Properties predicted by machine learning for materials that may not exist (not first-principles results)

Calculations on hexagonal BNbN₂ in P6₃/mmc with ML-r2SCAN, quasi-harmonic to first order yield an α_V/3 at 300 K (r2SCAN) of 4 ×10⁻⁶ K⁻¹. With ML-r²SCAN, we obtain for hexagonal WB₂ in P6₃/mmc an average linear thermal expansion coefficient at 300 K of 5 ×10⁻⁶ K⁻¹.